Task: estimate the ML-r2SCAN+rVV10 result for Ta2TeSe2 in C2/m.
Answer: plasma energy 1.72 eV

Task: estimate the ML-r2SCAN meta-GGA result for As2In3Mg3Ni in Immm.
Answer: plasma energy 3.68 eV

Task: estimate the ML-r2SCAN meta-GGA result for Fe2Al in P-3m1.
Answer: plasma energy 6.20 eV

Q: What does ML-r2SCAN, from the Fermi surface give for CGa2TaV in Pnma?
A: The average Drude plasma frequency is 2.78 eV.

Task: estimate the ML-r2SCAN+rVV10 result for AlBi5La2 in Cmmm.
Answer: plasma energy 5.18 eV

Task: estimate the ML-r2SCAN meta-GGA result for AgMg4Sr2Zn in Cmcm.
Answer: plasma energy 3.93 eV

Task: estimate the ML-r2SCAN+rVV10 result for As2Bi4Fe3Nb6S21 in P-6.
Answer: plasma energy 0.68 eV

Q: What does ML-r2SCAN meta-GGA give for LaRuPtGe2 in P4/nmm?
A: The plasma energy is 3.81 eV.

Q: What does ML-r2SCAN meta-GGA give for Al7Ir2Ni4Si2Ti3 in Cm?
A: The plasma energy is 2.38 eV.

Task: estimate the ML-r2SCAN meta-GGA result for Nb4VO5 in P4/mmm.
Answer: plasma energy 3.57 eV

Q: What does ML-r2SCAN+rVV10, from the Fermi surface give for BiScSn2 in Fm-3m?
A: The average Drude plasma frequency is 6.79 eV.

Task: estimate the ML-r2SCAN meta-GGA result for AsGeIr2La in P4/nmm.
Answer: plasma energy 3.61 eV